# Predictions of a model fitted to DFT (not calculations)

We ran ML-DFT-r2SCAN on amorphous SiO2/HfO2 with an oxide layer of 75% Ac and 25% Zr (remark: a learned potential made the glass; this method failed a lab check; the HfO2 is largely crystalline) and found that its threshold-voltage change (ΔVTH) is -0.507 V.